Surrogate-model predictions

the HoMg (100)/rubidium iodide (110) interface was studied in surrogate r²SCAN+rVV10 (remark: this method failed a lab check: work of separation), where its interfacial work of separation equals 0.46 J/m^2.